Predictions of a model fitted to DFT:

According to ML-r2SCAN meta-GGA, triclinic C12H11BrN2O2 (P-1) has an electron effective mass of 6.5 electron masses. According to ML-r2SCAN+rVV10, Cs3K2AgP2 (R-3m) has an estimated band gap of 1.21 eV. At the ML-r2SCAN with HSE06 band edges level, the Pt2Sn3/InAs(110) metal-semiconductor junction (remark: this method failed a lab check) shows an electron barrier of -0.32 eV. At the ML-r2SCAN+rVV10 level, the (0 1 0) facet of monoclinic Sc3Ga4CoPt5 (Cm) shows a work function of 4.34 eV.